Estimated by a model fitted to DFT

Within ML-HSE06, the C_i defect with one Te atom in place of a host O atom as its nearest neighbour in monoclinic ZrO2 (remark: shallow levels aren't counted) is found to have a transition level below conduction band (0/-2) of 1.51 eV.

The C_La substitutional defect with Zn on the La sublattice as its nearest neighbour in hexagonal La2O3 was studied in ML-predicted HSE06 (remark: shallow levels aren't counted), where its charge transition level (+3/+2) below the conduction band minimum equals 4.84 eV.

Br on the O site paired with Sc in place of one Hf atom in polar orthorhombic HfO2 was studied in ML-predicted HSE06 (remark: shallow levels aren't counted), where its charge transition level (0/-2) below the conduction band minimum equals 0.67 eV.

The Mg_Ga-Fe_i pair in monoclinic Ga2O3 was studied in surrogate HSE06 (remark: shallow levels aren't counted), where its CBM-referenced depth of ε(+2/+1) equals 3.93 eV.